Estimates, from a fitted model

Columns: ML-estimated thermal conductivity [W/mK]; ML-estimated ΔH_f [eV per atom]; ML-estimated volume per atom V₀ [Å^3]
SrPdO3 4.3 -1.67 12.3
calcium aluminum arsenide (Ca3AlAs3) 1.9 -1.17 25
PrSc0.38Te0.57Sb 9 -1.42 29
iron manganese tin antimonide (Fe2MnSn0.8Sb0.2) 5.5 -0.05 14.1
Ce4SmAs5Ru4 1.6 -1.08 21
In4Pd3Au3 36 -0.44 18.4
TlFeBiS6Rh2 1.5 -0.51 20
gadolinium iron lead oxide (Gd2.93Fe5Pb0.07O12) 4.2 -2.53 12.1
erbium copper ruthenium oxide (ErCu2RuO6) 3.2 -1.71 11.1
Ho3PO7 2.0 -3.64 12.5
potassium samarium telluride (KSmTe2) [#166] 1.8 -1.60 36
strontium bismuth iodide (Sr3BiI9) 0.35 -1.40 43
Mg3Ga2Si3O12 4.0 -2.97 9.7
RbAg5Te3 0.19 -0.34 27
zinc hafnium sulfide (ZnHfS3) [#167] 1.9 -1.43 21
F0.995Se0.005 2.1 -0.28 14.9